A fitted model's guesses for known or invented materials (not calculations).

ML-DD-RSH-CAM run on BaCu2GeSe4 (P3121), N incorporated on the Se sublattice (N_Se) (remark: further charges may be stable) finished: (1-/0) defect level above the top of the valence band = 0.93 eV
ML-r2SCAN+rVV10 with HSE06 band edges run on Cu2GeSeTe3Zn (Cm), Zn vacancy (V_Zn) (remark: further charges may be stable) finished: (1-/0) defect level above the top of the valence band = 0.02 eV